Estimates for ideal, clean interfaces

Formula & Theory & Remark & Interfacial work of separation [J m-2] \\
\hline
YbHg(100)/sodium octafluoroprotactinate(V) (110) stack & ML-predicted r2SCAN+rVV10 & this method failed a lab check: work of separation & 1.08 \\
Zr$_{3}$Te(100)/iron palladium (001) stack & ML-predicted r2SCAN+rVV10 & - & 3.62 \\
Pmmn CuTe(001) on P63/mmc Nb4AlC3(0001) & ML-predicted r2SCAN+rVV10 & - & 1.95 \\
R-3m PtCoO2(0001) on F-43m BAs(100) & ML-predicted r2SCAN+rVV10 & this method failed a lab check: work of separation & 4.69 \\
palladium diarsenide (100)/dysprosium(0001) stack & ML-predicted r2SCAN+rVV10 & - & 3.11 \\
TiGa$_{3}$(112)/tantalum arsenide (001) stack & ML-predicted r2SCAN+rVV10 & - & 3.97 \\
diyttrium carbide (0001)/NbRh$_{3}$(110) stack & ML-predicted r2SCAN+rVV10 & - & 3.67 \\
Ti$_{2}$GaN(0001)/zinc aluminate (111) stack & ML-predicted r2SCAN+rVV10 & this method failed a lab check: work of separation & 3.57 \\